Values estimated by a neural network for known or invented materials (not calculations):

In4IrCu2 (C2/m) | ML-r2SCAN | energy of the lowest plasmon mode 12.4 eV